Rough figures, taken from calculations and perturbed at random

Substitutional S on the O sublattice next to a F atom at an interstitial site in monoclinic HfO2 (P21/c) was studied in approximate HSE06 (remark: S_O–F_i can rearrange into a lower defect; F_i can rearrange into a lower defect), where its defect-pair binding energy for S_O(+2) + F_i(-1) → S_O–F_i(+1) equals 1.6 eV.